Surrogate-model predictions

| compound | method | remark | W_sep [J m⁻²] |
|---|---|---|---|
| hexagonal Pt₂Si₃ (0001)/cubic Pd₃Sn (111) interface | ML-predicted r2SCAN+rVV10 | - | 2.84 |
| Immm RbO(011) on R-3m RbTbSe2(10-14) | ML-predicted r2SCAN+rVV10 | - | 0.5 |
| P63/mmc Ti2AlN(10-10) on Fd-3m HfMo2(110) | ML-predicted r2SCAN+rVV10 | - | 2.98 |
| CsCl-type HoMg (110)/tetragonal SrTiN₂ (001) interface | ML-predicted r2SCAN+rVV10 | this method failed a lab check: work of separation | 1.3 |
| body-centered cubic W (100)/orthorhombic Ti₃B₄ (001) interface | ML-predicted r2SCAN+rVV10 | - | 7.19 |
| hexagonal Cd (10-11)/monoclinic Co₂Al₉ (101) interface | ML-predicted r2SCAN+rVV10 | - | 2.04 |
| I4/mmm Gd2BiO2(103) on I4/mmm TiH2(101) | ML-predicted r2SCAN+rVV10 | - | 1.15 |
| cubic Nb₃Ge (100)/α-Co₂Si (100) interface | ML-predicted r2SCAN+rVV10 | - | 5.5 |
| hexagonal NbB₂ (0001)/β-Co (111) interface | ML-predicted r2SCAN+rVV10 | - | 5.2 |
| P-3m1 ZrTe2(0001) on R32 Ni3S2(01-12) | ML-predicted r2SCAN+rVV10 | - | 1.07 |
| fcc Cu (111)/tetragonal CrO₂ (101) interface | ML-predicted r2SCAN+rVV10 | - | 1.99 |
| tetragonal MoSi₂ (110)/InSe (0001) [P-6m2] interface | ML-predicted r2SCAN+rVV10 | this method failed a lab check: work of separation | 0.62 |
| hexagonal Ta₂GaC (0001)/monoclinic Ba₂ZnO₃ (010) interface | ML-predicted r2SCAN+rVV10 | this method failed a lab check: work of separation | 0.62 |
| P-3m1 Ba5Nb4O15(0001) on P-3m1 Ba5Ta4O15(0001) | ML-predicted r2SCAN+rVV10 | - | 1.68 |
| face-centered cubic Pd (100)/hexagonal Y₅Ge₃ (10-10) interface | ML-predicted r2SCAN+rVV10 | - | 4.19 |
| P63/mmc Pt2Si3(0001) on I-42d CaGeN2(110) | ML-predicted r2SCAN+rVV10 | this method failed a lab check: work of separation | 2.45 |
| hexagonal MoC (10-10)/Cu3Au-type VIr₃ (110) interface | ML-predicted r2SCAN+rVV10 | - | 5.41 |
| tetragonal MoO₂ (001)/tetragonal Ta₅Si₃ (211) interface | ML-predicted r2SCAN+rVV10 | - | 2.69 |
| face-centered cubic Pt (110)/tetragonal CoSn₂ (100) interface | ML-predicted r2SCAN+rVV10 | - | 3.51 |
| P-3m1 ThCu2P2(10-11) on P21/c Bi2O3(10-1) | ML-predicted r2SCAN+rVV10 | - | 0.83 |
| Cr(110) on Ta-ended Ta2B(001) (CuAl2 structure) | ML-predicted r2SCAN+rVV10 | this method has passed no lab check, and failed one on pairs that react | 4.62 |
| orthorhombic CaTi₂O₄ (001)/NaCl-type NaI (100) interface | ML-predicted r2SCAN+rVV10 | this method failed a lab check: work of separation | 0.53 |
| face-centered cubic Pd (111)/rhombohedral CdCl₂ (0001) interface | ML-predicted r2SCAN+rVV10 | this method failed a lab check: work of separation | 0.54 |
| V-ended A15-type V₃Si (111) with a Rh (001) overlayer | ML-predicted r2SCAN+rVV10 | this method has passed no lab check, and failed one on pairs that react | 5.75 |